Estimated by a model fitted to DFT

{"compound": "trigonal BiPO4(10-10)/trigonal La2O3(0001) interface", "method": "ML-r2SCAN+rVV10", "ideal work of separation [J m-2]": 1.14}
{"compound": "Fd-3m YNi2(110) on Cmc21 K2S3(100)", "method": "ML-r2SCAN+rVV10", "remark": "this method failed a lab check: work of separation", "ideal work of separation [J m-2]": 2.84}
{"compound": "Fm-3m Rb2S(111) on Fm-3m RbCl(110)", "method": "ML-r2SCAN+rVV10", "ideal work of separation [J m-2]": 0.24}
{"compound": "hcp Lu(0001)/tetragonal Zr2Ni(110) interface", "method": "ML-r2SCAN+rVV10", "ideal work of separation [J m-2]": 2.97}